These calculated values have been blurred a little, so none is exact

approximate HSE06 predicts that a vacancy of Hf next to a vacancy of O in HfO2 (Pca21) (remark: v_Hf(-4) may not be converged; v_Hf can rearrange into a lower defect) has a pairing energy (energy released on pairing) for Vac_Hf⁴⁻ + Vac_O⁺ -> (Vac_Hf-Vac_O)³⁻ of 1.97 eV.
approximate HSE06 gives Sr on Hf's site next to W on Hf's site in HfZrO4 (Pc) (an ordered alloy) (remark: some electrons of Sr_Hf–W_Hf(-6) may be the host's own; Sr_Hf–W_Hf(-6) may not be converged; some electrons of W_Hf(-6) may be the host's own; W_Hf(-6) may not be converged; the host may rearrange around W_Hf(-6)) a pairing energy (energy released on pairing) for Fermi energy at the conduction band edge of -0.83 eV.
approximate HSE06 gives a Be–As defect pair (Be_Ga–As_Ga) in GaAs a pairing energy (energy released on pairing) for Fermi energy at the conduction band edge of -0.16 eV.
approximate HSE06 predicts that Si on Zr's site next to interstitial H in monoclinic ZrO2 (P21/c) has a pairing energy (energy released on pairing) for Si_Zr⁰ + H_i⁺ -> (Si_Zr-H_i)⁺ of 0.44 eV.
approximate HSE06 predicts that B on Mg's site next to Ga on Mg's site in MgO (Fm-3m) has a pairing energy (energy released on pairing) for B_Mg⁺ + Ga_Mg⁺ -> (B_Mg-Ga_Mg)²⁺ of 0.02 eV.
approximate HSE06 gives Ga on Si's site next to interstitial Cu in diamond cubic Si (Fd-3m) a pairing energy (energy released on pairing) for neutral pair from neutral constituents of 1.74 eV.
approximate HSE06 gives a F–F defect pair (F_O–F_O) in quartz (SiO2) (P3_221, no. 154) a pairing energy (energy released on pairing) for F_O⁻ + F_O⁻ -> (F_O-F_O)²⁻ of -1.03 eV.
approximate HSE06 gives an In–Cd defect pair (In_Ga–Cd_Ga) in GaN a pairing energy (energy released on pairing) for Cd_Ga⁻ + In_Ga⁰ -> (Cd_Ga-In_Ga)⁻ of 0.16 eV.
approximate HSE06 predicts that Ca on Ga's site next to Mg on Ga's site in beta-Ga2O3 (C2/m) (remark: the host may rearrange around Ca_Ga–Mg_Ga(+1)) has a pairing energy (energy released on pairing) for Fermi level at the host's own trapped hole's level of 0.56 eV.
approximate HSE06 gives a Cu–C defect pair (Cu_i–C_O) in sapphire (Al2O3) (remark: C_O–Cu_i(+8) may not be converged; C_O(+6) may not be converged; a level of C_O–Cu_i may be missing) a pairing energy (energy released on pairing) for Fermi energy at the valence band edge of -3.89 eV.
approximate HSE06 gives a Mg–C defect pair (Mg_Al–C_N) in AlN a pairing energy (energy released on pairing) for neutral pair from neutral constituents of 1.65 eV.
approximate HSE06 predicts that Al on Si's site next to P on Si's site in 3C-SiC (F-43m) (remark: Al_Si(0) may not be converged) has a pairing energy (energy released on pairing) for neutral pair from neutral constituents of 2.59 eV.
approximate HSE06 predicts that a Cl–Cl defect pair (Cl_O–Cl_O) in cuprite (Cu2O) (remark: the host may rearrange around Cl_O(-1)) has a pairing energy (energy released on pairing) for Fermi energy at the conduction band edge of 0.55 eV.
approximate HSE06 gives an Y–Y defect pair (Y_Sn–Y_Sn) in α-SnO (P4/nmm, no. 129) a pairing energy (energy released on pairing) for neutral pair from neutral constituents of 1.11 eV.
approximate HSE06 gives a Ta–C defect pair (Ta_Mo–C_S) in 2H-MoS2 a pairing energy (energy released on pairing) for Fermi energy at mid-gap of -0.5 eV.